Estimates, from a fitted model

ML-estimated ionisation energy [eV]:
SnH5CN2Cl3 6.83
Sr3.54Pr0.46Bi3 3.43
Li3Ca2Cd4Sb5 4.23
Li4Ca2Zn(GeN3)2 3.95
NiAsO3 7.25
ZnSnTe3 5.55
RbBiC4O4N4 7.53
tellurium dichloride 6.64
DySCl 6.87
Al6GeS11 7.09
RbIn2MoF6 4.53
Sn3As4 5.13
TbFe2BrO4 (P4/mmm, no. 123) 7.04
BaCuSeCl 5.00
Sr3BSIBr6 6.56
AsScSe4 (P-1) 6.00
H6PdCNCl3 6.69
Li2NiS2 5.32
Rb4I3Br 6.59
HfCu2S3 5.56
Sn3P4 5.11
SmTlS2 4.94
CoK2Sb (Fm-3m, no. 225) 2.43
CLi6NZrI3 4.38
CH6NGeBr3 6.24